Estimates, from a fitted model

# ML-estimated highest Raman-active frequency [wavenumbers]; ML-estimated formation enthalpy per atom [eV/at.]; ML-estimated total thermal conductivity [W m⁻¹ K⁻¹]; ML-estimated compression modulus [GPa]
RbB8, 1181, -0.11, 37.3, 136
Ca3TeO6 (space group R3, rhombohedral), 714, -2.7, 3.94, 127
pyrochlore Tl2Ir2O7, 662, -0.9, 5.2, 209
Ti3PS4Cl (space group P213, cubic), 453, -1.4, 1.78, 58
Na2Cd5P4, 270, -0.34, 2.09, 49.5
LiDyGeO4, 820, -2.8, 4.39, 115
Cs1.99Na0.01Te2, 161, -1.1, 0.64, 14.7
HgSe2, 246, -0.15, 0.96, 46.7